Ca2 Cs2 Mn2 Rh7 Se16 (P1̄, triclinic); ML-r²SCAN; average volume per atom: 23.9 Å³ per atom